Surrogate-model predictions

monoclinic HfO2, Nb atom occupying a Hf site paired with a Cu atom at an interstitial site by ML-predicted HSE06 (remark: shallow levels aren't counted) → transition level above valence band (+1/0) 4.09 eV
wurtzite GaN, extra, interstitial Be atom paired with interstitial K by ML-predicted HSE06 (remark: shallow levels aren't counted) → transition level above valence band (+3/+1) 2.89 eV
HfZrO4 [Pc], Ge replacing a Zr atom beside a Ca atom occupying a Hf site, an ordered alloy by ML-predicted HSE06 (remark: shallow levels aren't counted) → E(0/-2) − E_VBM 1.35 eV
wurtzite ZnO [P63mc], Fe on Zn's site next to S on O's site by estimated HSE06 (remark: shallow levels aren't counted) → ε(+1/0) referenced to the valence band edge 1.81 eV
rutile SnO2 [P42/mnm], nearest-neighbour pair of a single Sn vacancy and C substituting for O by surrogate HSE06 (remark: shallow levels aren't counted) → ε(+4/+3) − E_V 1.17 eV
diamond cubic Si, substitutional Lu atom next to a vanadium interstitial defect by ML-predicted HSE06 (remark: shallow levels aren't counted) → (+/2+) double donor level above the valence band 0.22 eV
HfSiO4 [I41/amd], substitutional scandium on the hafnium sublattice beside a cadmium atom occupying a hafnium site by ML-estimated HSE06 (remark: shallow levels aren't counted) → position of the +1/0 level above the VBM 0.11 eV
MgO [Fm-3m], P occupying one O site and Fe substituting for Mg side by side by ML-estimated HSE06 (remark: shallow levels aren't counted) → energy of the 0/-1 transition above the valence band top 4.22 eV
monoclinic ZrO2 [P21/c], Cu interstitial and Ge on the Zr sublattice on neighbouring sites by ML-predicted HSE06 (remark: shallow levels aren't counted) → position of the +1/-1 level above the VBM 3.46 eV
rutile TiO2 [P42/mnm], Ga substituting for Ti beside B replacing a Ti atom by ML-HSE06 (remark: shallow levels aren't counted) → 0/-2 level, VBM-referenced 0.7 eV
β-Ga2O3 [C2/m], scandium replacing a gallium atom next to the gallium vacancy by ML-estimated HSE06 (remark: shallow levels aren't counted) → ε(-2/-3) above the valence band maximum 2.09 eV
zinc-blende GaAs, Sr_Ga substitution next to a N atom at an interstitial site by surrogate HSE06 (remark: shallow levels aren't counted) → -1/-2 level relative to the VBM 1.12 eV
zinc-blende InP, nearest-neighbour configuration of the P_In substitutional defect and an extra Li atom between lattice sites by estimated HSE06 (remark: shallow levels aren't counted) → +3/+1 thermodynamic level (from VBM) 0.48 eV
4H-SiC, H interstitial beside Sb in place of one C atom by surrogate HSE06 (remark: shallow levels aren't counted) → transition level above valence band (+2/0) 1.29 eV
α-quartz SiO2, nearest-neighbour pair of As on the O sublattice and Te occupying one O site by surrogate HSE06 (remark: shallow levels aren't counted) → +3/+2 level relative to the VBM 0.59 eV
zinc-blende AlAs [F-43m], C interstitial paired with interstitial H by ML-predicted HSE06 (remark: shallow levels aren't counted) → 0/-1 ionization level above the VBM 1.05 eV